Surrogate-model predictions

formula  method  remark  work of separation per unit area [J/m²]
HfSiS(001) [P4/nmm] deposited on 4H SiC(11-20)  ML-predicted r²SCAN+rVV10  this method failed a lab check: work of separation  0.32
Cr2AlC(0001) [P63/mmc] deposited on RuAl(110) [Pm-3m]  ML-predicted r²SCAN+rVV10  -  5.58
Ti3AlC2(0001) [P63/mmc] deposited on AuZn(100) [Pm-3m]  ML-predicted r²SCAN+rVV10  -  3.72
AgLaOS(001) [P4/nmm] deposited on ZnSb(010) [Pbca]  ML-predicted r²SCAN+rVV10  -  1.02
P63/mmc Tb(0001) on P42/mnm MgF2(110)  ML-predicted r²SCAN+rVV10  this method failed a lab check: work of separation  0.94
Ni3S2(10-11) [R32] deposited on PtSi(011) [Pnma]  ML-predicted r²SCAN+rVV10  -  1.55
Gd3BiO3(100) [C2/m] deposited on ZrOS(110) [P213]  ML-predicted r²SCAN+rVV10  -  1.65
Ta(100) [Im-3m] deposited on MoP(0001) [P-6m2]  ML-predicted r²SCAN+rVV10  -  5.12